Neither calculated nor measured, every value below is a machine-learned model's estimate of what the named method would find. Some random noise has been added.

The predicted complex binding energy (neutral pair from neutral constituents, positive = bound) for a vacancy of Ge next to Cr on Ge's site in diamond-cubic Ge (Fd-3m), using surrogate HSE06 hybrid DFT, is 1.26 eV.
The surrogate HSE06 hybrid DFT number for the E$_b$ (> 0 is attractive) for neutral defects of the F–Sr complex ($\mathrm{F_{Ge}}$–$\mathrm{Sr_{Ge}}$) in zinc-blende SiGe (atomically ordered alloy) is 3.2 eV.
For the relaxed work of separation (impurity left on the energetically preferred surface) of HfO2 (-111) (baddeleyite structure) covered first with O at 3.4 atoms per nm² and then with Cu (111) (remark: not checked against measurements), surrogate r2SCAN meta-GGA yields 1.21 J/m².
According to surrogate r2SCAN meta-GGA, the segregation energy per dopant atom for the Ta_i defect at the interface of Si (110) with an overlayer of ScRh3 (remark: an idealized interface) equals about -3.3 eV.
Estimated interfacial segregation energy (energy at the preferred interface site, taking the semiconductor interior as zero) for the N_i defect at the junction of HfRh3 (relaxed from COD 1537856) and Si (110) (remark: an idealized interface) (surrogate r2SCAN meta-GGA): about -1.9 eV.
Within the surrogate HSE06 hybrid DFT approximation, the binding energy (positive if they attract) (between neutral defects) for the platinum–selenium complex (Pt_{i}–Se_{N}) in AlN takes the value 0.9 eV.
The value we adopt for the surrogate r2SCAN meta-GGA best-site segregation energy of the Y5Ge3/Si (100) heterointerface hosting an extra Al atom between lattice sites (remark: an idealized interface) is -2.17 eV.
Going by surrogate r2SCAN meta-GGA, the segregation energy per dopant atom for a substitutional N atom placed at the V2Ga5 (relaxed from COD 9008112)-on-SiGe (100) interface (remark: an idealized interface) should be -2.23 eV.
The surrogate r2SCAN meta-GGA data give the relaxed interfacial work of separation for RuSi (110) (caesium chloride structure) coated with In (101), with Cr impurities at 1.4e15 cm⁻² at the boundary (remark: not checked against measurements) as 3.1 J/m².
In the surrogate HSE06 hybrid DFT description of a single SeAs3V defect in germanium (Ge), the total binding energy (neutral cluster relative to all its separate neutral parts, positive if bound) is about 6.8 eV.
What does surrogate r2SCAN+rVV10 give for the relaxed separation work of a layer of Y (0001) on a substrate of TaN (10-11) (ε-TaN structure) with a sheet density of 7.2e14 N atoms per cm² sandwiched between them (remark: this method has passed no lab check, and failed one on pairs that react)? 2.0 J/m².
Evaluating the attachment energy (one extra neutral interstitial joining a neutral cluster, positive if bound) for the complex formed when an interstitial Cu atom joins a vacant site bordered by three Be in substitutional positions in Ge with surrogate HSE06 hybrid DFT gives about 2.0 eV.
